Estimates for ideal, clean interfaces

I-42d CdSiAs2(110) on P63/mmc LaSeF(10-12) / ML-predicted r²SCAN+rVV10 / work of separation: 0.86 J/m²
hexagonal GaN(11$\bar{2}$0) deposited on cubic LaAlO$_{3}$(110) / ML-predicted r²SCAN+rVV10 / work of separation: 1.7 J/m²
I4/mmm Pa(110) on P3221 SiO2(10-10) / ML-predicted r²SCAN+rVV10 (remark: this method failed a lab check: work of separation) / work of separation: 3.65 J/m²
orthorhombic PbBr$_{2}$(101) deposited on orthorhombic Mg$_{2}$SiO$_{4}$(100) / ML-predicted r²SCAN+rVV10 / work of separation: 0.8 J/m²
tetragonal BaNb$_{4}$O$_{6}$(001) deposited on cubic NdSe(100) / ML-predicted r²SCAN+rVV10 / work of separation: 2.17 J/m²
orthorhombic NiSi(001) deposited on tetragonal Fe$_{2}$B(101) / ML-predicted r²SCAN+rVV10 / work of separation: 3.87 J/m²
Pnma PdGe(101) on P21/c CaTiSiO5(100) / ML-predicted r²SCAN+rVV10 (remark: this method failed a lab check: work of separation) / work of separation: 0.77 J/m²
P-421c Pd4S(100) on P4/mmm MnPt(110) / ML-predicted r²SCAN+rVV10 / work of separation: 3.48 J/m²
Fddd BaAu2P4(001) on Pnnm OsSb2(010) / ML-predicted r²SCAN+rVV10 / work of separation: 1.36 J/m²
hexagonal MgB$_{2}$(10$\bar{1}$1) deposited on C15 YRh$_{2}$(111) / ML-predicted r²SCAN+rVV10 / work of separation: 3.13 J/m²
trigonal Ti$_{2}$O(0001) deposited on zinc-blende AlSb(111)B / ML-predicted r²SCAN+rVV10 (remark: this method failed a lab check: work of separation) / work of separation: 2.97 J/m²
TiN(001)/B-terminated rhenium diboride-type ReB$_{2}$(0001) / ML-predicted r²SCAN+rVV10 (remark: this method has passed no lab check, and failed one on pairs that react) / work of separation: 1.91 J/m²
cubic RuAl(100) deposited on orthorhombic SrHfO$_{3}$(010) / ML-predicted r²SCAN+rVV10 (remark: this method failed a lab check: work of separation) / work of separation: 3.06 J/m²
α-V$_{2}$C(010) deposited on C40 NbGe$_{2}$(10$\bar{1}$0) / ML-predicted r²SCAN+rVV10 / work of separation: 3.94 J/m²
orthorhombic Ir$_{2}$Si(001) deposited on monazite NdPO$_{4}$(010) / ML-predicted r²SCAN+rVV10 (remark: this method failed a lab check: work of separation) / work of separation: 0.83 J/m²
rhombohedral Ni$_{3}$S$_{2}$(21$\bar{3}$1) deposited on tetragonal BaTe$_{3}$(101) / ML-predicted r²SCAN+rVV10 (remark: this method failed a lab check: work of separation) / work of separation: 0.66 J/m²